1. Rb3Cr(OH)6 (space group R-3c): ML-DD-r2SCANH with spin-orbit coupling excess of the least direct gap over the band gap by DD-r2SCANH 0.009 eV
2. ZnMn3Te4 (space group P-43m): ML-HSE06 hybrid DFT predicted least direct gap 2.57 eV
3. Mn2RhCu (space group Pmm2, No. 25): ML-r2SCAN meta-GGA reflectance (450 nm) 56.3 %
4. NdBi2O4I (space group P4/mmm, No. 123): ML-r2SCAN meta-GGA electronic polarisability 23.3 Å³ per formula unit
5. Cs2PtBr3F (space group Amm2): ML-r2SCAN+rVV10 distance to the next conduction band 3.12 eV
6. Nb3Pt4Sb4 (space group I-42m, No. 121): ML-r2SCAN meta-GGA ionic permittivity 3.19
7. YB3O6 (yttrium metaborate) (space group P21, No. 4): ML-DD-r2SCANH with spin-orbit coupling excess of the least direct gap over the band gap by DD-r2SCANH 0.160 eV
8. Li4FeRuO6 (space group C2): ML-r2SCAN+U highest phonon frequency 722 cm-1
9. In3AlSb4 (space group P-43m), Si on In's site, in the growth that favours it most: ML-r2SCAN+rVV10 with HSE06 band edges (remark: further charges may be stable) formation energy with Fermi level at valence band top (charge +1) 0.31 eV
10. GeSeS3 (space group C2/c, No. 15): ML-r2SCAN+rVV10 distance to the next conduction band 0.15 eV
11. quartz-type GeO2(0001) with a Tl(0001) overlayer: ML-r2SCAN+rVV10 spacing 3.13 Å
12. Ti-terminated PbTiO3(100) with a Be(0001) overlayer: ML-r2SCAN+rVV10 (remark: this method failed a lab check) contact angle 115 degrees
13. Fe3ReO8 (space group R-3c, No. 167): ML-r2SCAN+U electron mass (along c) 2.52 m_e
14. Ca3Y3Zn2GaIrAu2 (space group P4/mmm, No. 123): ML-r2SCAN meta-GGA interband ε2 (1.5 eV) 14.3
15. Hf2WO7 (space group P1): ML-r2SCAN meta-GGA Debye temperature 436 K
16. Zn12Cu6Au5 (space group P1): ML-r2SCAN meta-GGA daylight through a 10 nm film 25.1 %
17. Ta3FeRe8 (space group Immm, No. 71): ML-r2SCAN meta-GGA universal anisotropy index 0.257
18. CaBr2 (calcium bromide) (space group R-3m, No. 166), temperature: 300 K: ML-r2SCAN+U+rVV10 lattice thermal diffusivity 2.45 mm²/s
19. TbV6Se8 (space group P2/m, No. 10): ML-r2SCAN meta-GGA daylight through a 10 nm film 49.4 %
20. Os2Ge3 (space group P-4c2): ML-HSE06 hybrid DFT electronic polarisability 15.5 Å³ per formula unit
21. LiNaCd2P2 (space group P-3m1, No. 164): ML-r2SCAN+rVV10 shifted to the HSE06 gap refractive index at 589 nm (across c) 3.56
22. CaTiPd2 (space group P4/mmm, No. 123): ML-r2SCAN meta-GGA resistivity times mean free path 13.0 ×10⁻¹⁶ Ω m²
23. SnAu2F8 (space group P-1): ML-r2SCAN+U+rVV10 hole density of states mass 12.1 m_e
24. La4Au2O9 (space group P-421c): ML-r2SCAN meta-GGA distance to the next valence band 0.003 eV